{"compound": "Ca2CsN4Re", "space_group": "Pmn2_1, orthorhombic", "method": "ML-r²SCAN", "E_CB2 − E_CB1 [eV]": 0.01}
{"compound": "CsYAg2AuI9", "space_group": "P-6", "method": "ML-r2SCAN+rVV10", "E_CB2 − E_CB1 [eV]": 1.94}
{"compound": "C10NO14Tl", "space_group": "P-1, triclinic", "method": "ML-r2SCAN+rVV10", "E_CB2 − E_CB1 [eV]": 0.06}
{"compound": "C34H22P2Te6", "space_group": "P-1, triclinic", "method": "ML-r2SCAN+rVV10", "E_CB2 − E_CB1 [eV]": 0.15}